Values estimated by a neural network for known or invented materials (not first-principles results):

ML-HSE06+SOC predicts that Zn0.6875Cd0.3125Se/Zn0.5Cd0.5Se on In0.375Al0.625As(001) (remark: this method failed a lab check) has a valence-band edge of the first layer above that of the second layer of 0.01 eV.
ML-r²SCAN+rVV10 gives the (10-1) surface of Ti2Te3S [C2/m] a work function φ of 5.18 eV.
ML-r²SCAN+rVV10 predicts that CsAuSiS3 [C2/m] has an average electron effective mass of 0.54 m_e.
ML-HSE06+SOC gives Zn0.375Cd0.625Se/InAs0.125P0.875 on In0.375Al0.625As(001) (remark: this method failed a lab check) a conduction-band edge of the second layer above that of the first layer of 0.10 eV.
ML-r2SCAN gives crystalline Al3Ta on amorphous HfO2 (remark: a learned potential made the glass) a work of adhesion W$_{ad}$ for rigid separation of 2.14 J/m^2.
ML-HSE06 predicts that Na2ZnF4 [Pna21] has an ion-clamped dielectric constant of 1.94.
ML-r²SCAN+rVV10 predicts that the (0001) face of trigonal KCu$_3$O$_2$ (potassium copper oxide) [P$\bar{3}$m1, trigonal] has an E$_{surf}$ of 0.41 J/m^2.
ML-r²SCAN+rVV10 gives monolayer PtS2 on Sn(100) a work of adhesion W$_{adh}$ for rigid separation of 0.49 J/m^2.
ML-r²SCAN+rVV10 with HSE06 band edges gives rutile-type TiO$_2$ (110) covered by Zr (0001) an n-type Schottky barrier of 0.30 eV.
ML-r2SCAN gives amorphous S97Ti3 oxide (remark: a learned potential made the glass) a ΔE$_f$ of -1.93 eV per atom.
ML-r2SCAN predicts that Ti$_2$PbC MAX phase has a formation energy of -0.68 eV per atom.
ML-HSE06+SOC predicts that the junction between Zn$_{0.125}$Cd$_{0.875}$Se$_{0.625}$Te$_{0.375}$ and Zn$_x$Cd$_{1-x}$Te (x = 0.375) on a (001) CdTe substrate (remark: this method failed a lab check) has a valence-band edge of the first layer above that of the second layer of -0.21 eV.